Surrogate-model predictions

SrGd2O4(001)/AgCd2GaS4(100) interface / ML-predicted r2SCAN+rVV10 / interfacial work of separation: 0.68 J m-2
Pnma BaH2(100) on Pnma CaSnO3(010) / ML-predicted r2SCAN+rVV10 / interfacial work of separation: 2.15 J m-2
vanadium nitride (100)/copper diselenide (010) interface / ML-predicted r2SCAN+rVV10 / interfacial work of separation: 1.01 J m-2
tantalum(111)/gallium arsenide (111)B interface / ML-predicted r2SCAN+rVV10 (remark: this method failed a lab check: work of separation) / interfacial work of separation: 3.62 J m-2
HgIn(11-20)/Ta2Ni(110) interface / ML-predicted r2SCAN+rVV10 / interfacial work of separation: 2.92 J m-2
Fm-3m Rb2TeCl6(111) on Fm-3m Mg2Sn(111) / ML-predicted r2SCAN+rVV10 / interfacial work of separation: 0.64 J m-2
palladium monosilicide (101)/titanium hydride (101) interface / ML-predicted r2SCAN+rVV10 / interfacial work of separation: 1.97 J m-2
tantalum(111)/indium antimonide (111)A interface / ML-predicted r2SCAN+rVV10 (remark: this method failed a lab check: work of separation) / interfacial work of separation: 2.83 J m-2
palladium silicide (11-21)/Nb2AlC(0001) interface / ML-predicted r2SCAN+rVV10 / interfacial work of separation: 4.27 J m-2
Fm-3m Au(111) on P4/mbm Hf3Ge2(110) / ML-predicted r2SCAN+rVV10 / interfacial work of separation: 3.59 J m-2
rhombohedral lanthanum aluminate (10-14)/beryllium selenide (100) interface / ML-predicted r2SCAN+rVV10 / interfacial work of separation: 1.54 J m-2
PmPo(100)/cubic tantalum nitride (100) interface / ML-predicted r2SCAN+rVV10 / interfacial work of separation: 1.53 J m-2
film of titanium(0001) on rock salt-structured potassium bromide (001) / ML-predicted r2SCAN+rVV10 (remark: this method failed a lab check: a work of adhesion's change between two substrates) / interfacial work of separation: 0.59 J m-2
hexagonal cobalt(10-11)/tin(100) interface / ML-predicted r2SCAN+rVV10 / interfacial work of separation: 2.73 J m-2
aluminum(111)/RbDyS2(10-14) interface / ML-predicted r2SCAN+rVV10 (remark: this method failed a lab check: work of separation) / interfacial work of separation: 0.78 J m-2
film of tungsten(110) on Al-terminated 211 MAX-structured Ti2AlN(0001) / ML-predicted r2SCAN+rVV10 (remark: this method has passed no lab check, and failed one on pairs that react) / interfacial work of separation: 4.77 J m-2
thallium antimony telluride (10-14)/tin(IV) fluoride (001) interface / ML-predicted r2SCAN+rVV10 / interfacial work of separation: 0.26 J m-2